{"compound": "Si(001)/W5Si3 interface, with segregated S", "method": "ML-r2SCAN", "interfacial energy γ [J m⁻²]": 1.3}
{"compound": "InAs(001)/Sb interface", "method": "ML-r2SCAN", "interfacial energy γ [J m⁻²]": 0.5}
{"compound": "ZnO(0001)/TiGa3 interface", "method": "ML-r2SCAN", "interfacial energy γ [J m⁻²]": -1.5}
{"compound": "InGaP2(001)/MnSi interface", "method": "ML-r2SCAN", "interfacial energy γ [J m⁻²]": 1.9}
{"compound": "GaN(000-1)/Nb3Au2 interface", "method": "ML-r2SCAN", "interfacial energy γ [J m⁻²]": 1.0}
{"compound": "CdTe(110)/MgIn interface", "method": "ML-r2SCAN", "interfacial energy γ [J m⁻²]": -0.1}
{"compound": "MnCoSi on Si(111), with segregated Ca", "method": "ML-r2SCAN", "interfacial energy γ [J m⁻²]": 1.6}
{"compound": "CdS(000-1)/TaPt2 interface", "method": "ML-r2SCAN", "interfacial energy γ [J m⁻²]": 1.2}
{"compound": "Si(001)/VCoSi interface, with segregated In", "method": "ML-r2SCAN", "interfacial energy γ [J m⁻²]": 1.5}
{"compound": "ScNi on GaN(0001)", "method": "ML-r2SCAN", "interfacial energy γ [J m⁻²]": -0.2}
{"compound": "AlN(10-10)/Zr2Ni interface", "method": "ML-r2SCAN", "interfacial energy γ [J m⁻²]": 1.4}
{"compound": "La3Sn7 on CdTe(110)", "method": "ML-r2SCAN", "interfacial energy γ [J m⁻²]": -0.3}
{"compound": "4H-SiC(000-1)/PtGe2 interface", "method": "ML-r2SCAN", "interfacial energy γ [J m⁻²]": 1.3}
{"compound": "TiRh3 on Si(110), with segregated As", "method": "ML-r2SCAN", "interfacial energy γ [J m⁻²]": -1.0}
{"compound": "AlGaN2(000-1)/ZrSi interface", "method": "ML-r2SCAN", "interfacial energy γ [J m⁻²]": 0.6}
{"compound": "RhTe on Si(110)", "method": "ML-r2SCAN", "interfacial energy γ [J m⁻²]": -0.6}